| formula | space group | case | theory | remark | result |
|---|---|---|---|---|---|
| NbON | C2/m | Nb and N on each other's sites, charge: 0 | ML-r²SCAN | - | energy to exchange two nearby atoms 6.60 eV |
| tetragonal TiCa2N(001) slab | I-4 | - | ML-r²SCAN | - | surface energy 0.64 J/m2 |
| Nb(110) on ZnAl2O4(001) (spinel structure) | - | - | ML-r2SCAN+rVV10 with HSE06 band edges | - | electron barrier 1.87 eV |
| Fm-3m Cu(111) on P-1 In4Sn3O12(001) | - | - | ML-r2SCAN+rVV10 with HSE06 band edges | this method failed a lab check | electron barrier -0.20 eV |
| monoclinic Ge4SiSe6 | Cc | - | ML-r2SCAN+rVV10 | - | bulk modulus 20.1 GPa |
| hexagonal Mg3AlN3 | P6_3/m | - | ML-r²SCAN | - | mean electron effective mass 0.262 m_e |
| trigonal Cs2Ba2Ir5 | P3m1 | - | ML-r²SCAN | - | mean linear thermal expansion at 300 K 15.0 ppm/K |
| K0.5Ag0.5NbO3/LaScO3 on GdScO3(001) | - | - | an ML model of a dielectric-dependent hybrid + SOC | this method failed a lab check | electron barrier from the first layer into the second 3.18 eV |
| In0.3125Al0.6875As/In0.1875Al0.625Ga0.1875As0.375Sb0.625 interface on InP(001) | - | - | ML-HSE06 + SOC | this method failed a lab check | hole barrier from the first layer into the second -0.66 eV |
| monolayer ZrNCl on Pd(100) | - | - | ML-r2SCAN+rVV10 with HSE06 band edges | this method failed a lab check | electron barrier 0.20 eV |
| hexagonal CaMgSbBr | P6_3mc | - | ML-HSE | - | predicted band gap 2.21 eV |
| Ge5InSe | P4/mmm | - | ML-PBEsol + SOC | - | phonon-limited resistivity at 300 K 34.4 μΩ cm |
| tetragonal Ca4SF6 | P4_2/nmc | evaluated at temperature T = 300 K | ML-r²SCAN | - | isotopically pure lattice thermal conductivity 4.4 W/(m K) |
| monoclinic Ca7SmPCl6O4 | P2/c | - | ML-r²SCAN | - | electronic permittivity 3.65 |
| titanium carbosilicide MAX phase(10-12) slab | - | - | ML-GGA-PBEsol | - | work function 3.65 eV |
| orthorhombic La3MgZr12Sc2Ga6 | Cmcm | - | ML-r²SCAN | - | formation energy -0.33 eV/atom |
| benitoite-type BaSi4O9 | - | V_{O}, at the chemical potential limit most favorable to the defect | ML-r2SCAN with HSE06 band edges | further charges may be stable | formation energy with Fermi level in mid gap 1.57 eV |
| triclinic AuSeO4·H2O | P-1 | - | ML-HSE | - | electronic permittivity 3.41 |
| hafnium nitride (100)–1L-BiOBr interface | - | - | ML-r2SCAN+rVV10 | - | unrelaxed work of separation 0.97 J/m² |
| amorphous Ta60Sr17Hf16Lu7 oxide | - | - | ML-r²SCAN | a learned potential made the glass | static dielectric constant 16.9 |
| K3Ag3P2 | R-3m | P vacancy | ML-HSE | further charges may be stable | transition level above valence band (+1/0) 1.60 eV |
| sodium telluride (111) [Fm-3m] on cesium azide (001) [I4/mcm] | - | - | ML-r2SCAN+rVV10 with HSE06 band edges | - | valence offset (film less substrate) 1.91 eV |
| antifluorite-type sodium oxide (110)–iron(110) interface | - | - | ML-r2SCAN+rVV10 | this method failed a lab check | work of separation 1.48 J/m² |
| tetragonal CeRu2S6 | P4_2/m | - | ML-r2SCAN+rVV10 | - | mean electron effective mass 9.5 m_e |
| non-crystalline Sr0.48Hf0.35Ta0.17O1.605 | - | - | ML-r2SCAN+rVV10 | a learned potential made the glass | Young's modulus 81 GPa |
| ThO3 | P21/m | (10-1) surface | ML-r2SCAN+rVV10 | - | ionization energy 6.02 eV |
| P-3m1 BaMg2Sb2(0001) on Fm-3m PbSe(110) | - | - | ML-r2SCAN+rVV10 | this method failed a lab check | work of separation 0.72 J/m² |
| purple plague (111)–1L-SnO interface | - | - | ML-r2SCAN+rVV10 with HSE06 band edges | this method failed a lab check | electron barrier 1.62 eV |
| C13H14BrBiO3 | C2 | - | ML-r2SCAN+rVV10 | - | mean electron effective mass 4.4 m_e |
| lutetium phosphate (110) [I4_1/amd]/Sc5Ge3(10-10) [P6_3/mcm] junction | - | - | ML-r2SCAN+rVV10 | this method failed a lab check | work of separation 1.64 J/m² |
| Sc3RhAl2 | P4/mmm | - | ML-r²SCAN | - | predicted band gap 0.00 eV |
| tetragonal HfC2(112) slab | I4/mmm | - | ML-r²SCAN | - | work function 3.35 eV |